two-layer NiSSe slab; ML-r²SCAN+rVV10 (remark: this method failed a lab check); separation work 0.47 J m⁻²
two-layer ZrTeS slab; ML-r²SCAN+rVV10 (remark: this method failed a lab check); separation work 0.28 J m⁻²